Surrogate-model predictions

formula  functional  remark  work of separation [J m-2]
K(110) on GeO2(110) (rutile structure)  ML-predicted r2SCAN+rVV10  this method failed a lab check: a work of adhesion's change between two substrates  1.2
Pnma TiB (101)/Pm-3m MgPd (110)  ML-predicted r2SCAN+rVV10  -  2.9
Pm-3m LaZn (111)/R-3c Ni3C (10-14)  ML-predicted r2SCAN+rVV10  -  3.5
I4/mcm CuAl2 (101)/P63/mmc WSe2 (0001)  ML-predicted r2SCAN+rVV10  this method failed a lab check: work of separation  0.4
Cmc21 Bi2GeO5 (100)/P-3m1 Cs2PtC2 (10-10)  ML-predicted r2SCAN+rVV10  -  0.4
R-3m B6As(01-12) on P-3m1 MgI2(0001)  ML-predicted r2SCAN+rVV10  -  0.1
Fd-3m LaNi2 (110)/I4/mmm In (001)  ML-predicted r2SCAN+rVV10  -  2.3
C2/m Pt3Si (110)/R-3c Ga2O3 (01-12)  ML-predicted r2SCAN+rVV10  this method failed a lab check: work of separation  2.1
Sr(001) on HfGeO4(112) (scheelite structure)  ML-predicted r2SCAN+rVV10  this method failed a lab check: a work of adhesion's change between two substrates  2.4
P42/nmc ZrO2(101) on P-3m1 Pr2O2S(01-11)  ML-predicted r2SCAN+rVV10  -  1.1
R-3m Sb(0001) on Pnma IrSi(010)  ML-predicted r2SCAN+rVV10  -  1.3
Ccce AuSn4 (110)/R-3m TlErS2 (0001)  ML-predicted r2SCAN+rVV10  this method failed a lab check: work of separation  0.4
R-3m LiPb (11-20)/Pnma Ni3B (010)  ML-predicted r2SCAN+rVV10  -  2.6
P63/mmc Ti2AlC(0001) on Pnma BaI2(100)  ML-predicted r2SCAN+rVV10  this method failed a lab check: work of separation  1.1
I-42d AgGaSe2 (101)/I-42d AgInS2 (101)  ML-predicted r2SCAN+rVV10  -  0.8
I41/amd Mo2N (101)/P6/mmm TaB2 (10-12)  ML-predicted r2SCAN+rVV10  -  4.7